Surrogate-model predictions

Q: What does estimated r2SCAN+rVV10 give for Im-3 IrP3(100) on P-43m Cu3TaS4(100)?
A: The work of separation is 0.8 J/m².

Task: estimate the estimated r2SCAN+rVV10 result for BaMoO₃(110) on a TiAl(110) substrate.
Answer: work of separation 2.3 J/m²

Task: estimate the estimated r2SCAN+rVV10 result for Cu₃Al(100) on a Pt₂Te₃(0001) substrate.
Answer: work of separation 1.1 J/m²

Q: What does estimated r2SCAN+rVV10 give for Ti₆Ge₅(010) on a LaZn(100) substrate?
A: The work of separation is 2.7 J/m².

Task: estimate the estimated r2SCAN+rVV10 result for YIr₂(100) on an In(001) substrate.
Answer: work of separation 2.7 J/m²

Q: What does estimated r2SCAN+rVV10 give for LaFeO₃(100) on a NaLuS₂(10-14) substrate?
A: The work of separation is 0.9 J/m².

Task: estimate the estimated r2SCAN+rVV10 result for TiB(001) on a Pt(100) substrate.
Answer: work of separation 5.7 J/m²

Task: estimate the estimated r2SCAN+rVV10 result for YGe₃(021) on a RhTe(10-10) substrate.
Answer: work of separation 1.7 J/m²